These calculated values have been blurred a little, so none is exact

## In2O3 (Ia-3), Pt_int in the +2 charge state, bixbyite
approximate r2SCAN results
remark: r2SCAN's barrier changed by +0.32 eV from the smaller supercell to the larger, so it may not be converged in the cell's size
migration barrier (in all three dimensions): 1.54 eV

## α-quartz SiO2 (P3221), Zr replacing a Si atom next to an O_i interstitial
approximate HSE06 results
ε(0/-1) − E_V: 4.11 eV

## HfO2 (Pca21), Ti-on-Hf substitution adjacent to the Si_Hf substitutional defect
approximate HSE06 results
remark: Si_Hf–Ti_Hf(-4) may not be converged
complex binding energy for total charge -4: -0.35 eV

## 4H-SiC (P63mc), N on C's site next to a vacancy of Si
approximate HSE06 results
remark: N_C–v_Si can rearrange into a lower defect; v_Si can rearrange into a lower defect
binding energy for E_F pinned at the valence band's top: 0.56 eV

## wurtzite GaN (P63mc), complex of In replacing a Ga atom and the N vacancy
approximate HSE06 results
binding energy in the neutral charge state: 0.93 eV

## α-Al2O3, C on Al's site next to Ca on Al's site
approximate HSE06 results
remark: C_Al–Ca_Al(-4) has rearranged away from the named sites; the host may rearrange around C_Al–Ca_Al(-4); C_Al–Ca_Al(-4) may not be converged; C_Al–Ca_Al(-6) can rearrange into a lower defect; C_Al–Ca_Al(-6) has rearranged away from the named sites; the host may rearrange around C_Al–Ca_Al(-6); C_Al–Ca_Al(-6) may not be converged
charge transition level (-4/-6) below the conduction band minimum: 0.52 eV